* Ti5Pt6Al [Cmmm, #65], (151) surface plane: an ML model of the study of adsorption in HSE06 (starting from r²SCAN's structures) E_ads of CO (HSE06) -1.9 eV